{"formula": "NaTaO3/BiGa0.25Sc0.75O3 on SrGeS3(001)", "xc": "an ML model of a dielectric-dependent hybrid with spin–orbit coupling", "remark": "this method failed a lab check", "electron barrier from the first layer into the second [eV]": 0.25}
{"formula": "Ba0.5Pb0.5TiO3/SrTiO3 on KNb0.75Sb0.25O3(001)", "xc": "an ML model of a dielectric-dependent hybrid with spin–orbit coupling", "remark": "this method failed a lab check", "electron barrier from the first layer into the second [eV]": 0.21}
{"formula": "interface of SrTiO₃ with CaHfO₃, strained to SrSnO₃ (001)", "xc": "an ML model of a dielectric-dependent hybrid with spin–orbit coupling", "remark": "this method failed a lab check", "electron barrier from the first layer into the second [eV]": 2.59}
{"formula": "interface of La₀.₅Y₀.₅ScO₃ with PbZr₀.₅Ti₀.₅O₃, strained to PbZr₀.₅Ti₀.₅O₃ (001)", "xc": "an ML model of a dielectric-dependent hybrid with spin–orbit coupling", "remark": "this method failed a lab check", "electron barrier from the first layer into the second [eV]": -2.14}
{"formula": "interface of KTaO₃ with AgTaO₃, strained to Ba₀.₅Sr₀.₅TiO₃ (001)", "xc": "an ML model of a dielectric-dependent hybrid with spin–orbit coupling", "remark": "this method failed a lab check", "electron barrier from the first layer into the second [eV]": 0.18}
{"formula": "SrZr0.5Sn0.5O3/SrSnO3 on Sr0.5Pb0.5SnO3(001)", "xc": "an ML model of a dielectric-dependent hybrid with spin–orbit coupling", "remark": "this method failed a lab check", "electron barrier from the first layer into the second [eV]": -2.55}
{"formula": "interface of Ca₀.₅Pb₀.₅HfO₃ with PbTiO₃, strained to SrZr₀.₇₅Sn₀.₂₅O₃ (001)", "xc": "an ML model of a dielectric-dependent hybrid with spin–orbit coupling", "remark": "this method failed a lab check", "electron barrier from the first layer into the second [eV]": -2.00}
{"formula": "interface of Ba₀.₅Sr₀.₅Hf₀.₂₅Sn₀.₇₅O₃ with LaScO₃, strained to CaTiO₃ (001)", "xc": "an ML model of a dielectric-dependent hybrid with spin–orbit coupling", "remark": "this method failed a lab check", "electron barrier from the first layer into the second [eV]": 1.54}